According to ML-PBEsol + SOC, WCoZn2 (space group P63/mmc) has a bulk resistivity at room temperature of 36.3 μΩ·cm. At the ML-r²SCAN+rVV10 level, Si<sub>14</sub>H<sub>12</sub>Cl<sub>2</sub>Cu<sub>2</sub>As<sub>6</sub> (space group No. 15) shows a hole effective mass of 1.79 m₀. At the ML-r2SCAN level, Dy<sub>6</sub>Ti<sub>10</sub>Sn<sub>3</sub>Sb<sub>6</sub>Ru<sub>8</sub> (space group No. 71) shows a shear modulus of 60 GPa. According to ML-r2SCAN, the (001) Ra<sub>2</sub>Zn<sub>3</sub>O<sub>9</sub> surface (space group No. 4) has an ionization energy of 4.24 eV. According to ML-r²SCAN+rVV10, a stack of two CaNiTe<sub>4</sub> monolayers (remark: this method failed a lab check) has a W<sub>sep</sub> of 0.415 J/m2. At the ML-HSE06 + SOC level, the interface of Al<sub>0.5625</sub>Ga<sub>0.4375</sub>N with In<sub>0.125</sub>Al<sub>0.25</sub>Ga<sub>0.625</sub>N, coherently strained to (0001)-oriented Al<sub>0.25</sub>Ga<sub>0.75</sub>N (remark: this method failed a lab check) shows a conduction-band edge of In<sub>0.125</sub>Al<sub>0.25</sub>Ga<sub>0.625</sub>N above that of Al<sub>0.5625</sub>Ga<sub>0.4375</sub>N of -0.78 eV. According to ML-r2SCAN, Cs<sub>2</sub>PbF<sub>6</sub> (space group No. 6) has an electron band mass of 1.24 m₀. At the ML-r²SCAN with HSE06's shift level, a-As-S-Se-Sb (26 at.% S, 15 at.% Se and 10 at.% Sb, balance As) (remark: a learned potential made the glass; this method failed a lab check) shows a predicted Tauc gap energy E<sub>T</sub> of 1.34 eV. At the ML-r2SCAN level, NaZr<sub>4</sub>SiN<sub>7</sub> (space group No. 187) shows a formation enthalpy of -1.50 eV atom⁻¹. According to ML-HSE06, Ba<sub>3</sub>Cu<sub>3</sub>MoIr<sub>2</sub>O<sub>18</sub> (space group No. 15) has a clamped-ion dielectric permittivity ε(∞) of 6.58. At the ML-r2SCAN level, In-Ga-As metallic glass (18 at.% Ga and 17 at.% As, balance In) (remark: a learned potential made the glass) shows a static relative permittivity of 25.7. According to ML-HSE06 + SOC, the interface of MgTe with Hg<sub>0.375</sub>Cd<sub>0.625</sub>S<sub>0.25</sub>Te<sub>0.75</sub>, coherently strained to (001)-oriented Hg<sub>0.5</sub>Cd<sub>0.5</sub>Te (remark: this method failed a lab check) has a conduction-band edge of Hg<sub>0.375</sub>Cd<sub>0.625</sub>S<sub>0.25</sub>Te<sub>0.75</sub> above that of MgTe of -1.58 eV. At the ML-r²SCAN with HSE06's shift level, a-Se-P (22 at.% P, balance Se) (remark: a learned potential made the glass; this method failed a lab check) shows a predicted Tauc gap energy E<sub>T</sub> of 1.57 eV. According to an ML model of a dielectric-dependent hybrid + SOC, the interface of Ba<sub>0.5</sub>Sr<sub>0.5</sub>ZrO<sub>3</sub> with LaYO<sub>3</sub>, coherently strained to (001)-oriented Ba<sub>0.5</sub>Pb<sub>0.5</sub>SnO<sub>3</sub> (remark: this method failed a lab check) has a conduction-band edge of LaYO<sub>3</sub> above that of Ba<sub>0.5</sub>Sr<sub>0.5</sub>ZrO<sub>3</sub> of 1.75 eV. At the ML-r2SCAN level, crystalline SrRhN2 on amorphous ZrO2 (remark: a learned potential made the glass) shows an unrelaxed work of adhesion of 2.26 J/m2. At the ML-HSE06 level, the (10-11) KVMoO<sub>6</sub> surface (space group No. 160) (from the bulk band edges) shows an ionization energy of 8.08 eV. At the ML-r2SCAN level, Ta alloyed with O (T = 850 K) shows an intergranular segregation free energy of -1.32 eV. According to ML-r²SCAN with HSE06 band edges, Ti<sub>3</sub>Au on an O-terminated diamond (110) substrate (remark: this method failed a lab check) has an electron Schottky barrier of 3.00 eV. According to ML-r²SCAN+rVV10, amorphous aluminum hafnium titanium oxide (Hf/(Al+Hf+Ti) = 0.37, Ti/(Al+Hf+Ti) = 0.22) (remark: a learned potential made the glass) has a mass density ρ<sub>m</sub> of 6.08 g/cc. According to ML-r²SCAN+rVV10, hexagonal MgTe (11-20) covered by tetragonal ZrSiSe (001) (remark: this method failed a lab check) has an ideal work of separation of 0.21 J/m2. According to ML-r²SCAN+rVV10, RhSCl (space group No. 156) (remark: without LO-TO splitting) has a highest optical phonon frequency at Γ of 383 cm^-1. According to ML-HSE06, YPO4 (space group I41/amd) has a static ε<sub>r</sub> of 8.5. At the ML model of a dielectric-dependent hybrid + SOC level, the interface of BaSnO<sub>3</sub> with LaLu<sub>0.75</sub>Y<sub>0.25</sub>O<sub>3</sub>, coherently strained to (001)-oriented PrScO<sub>3</sub> (remark: this method failed a lab check) shows a valence-band edge of BaSnO<sub>3</sub> above that of LaLu<sub>0.75</sub>Y<sub>0.25</sub>O<sub>3</sub> of -1.12 eV. According to ML-r²SCAN+rVV10, Al<sub>4</sub>(P<sub>2</sub>S<sub>6</sub>)<sub>3</sub> (space group No. 5) has an electron band mass of 0.68 m₀.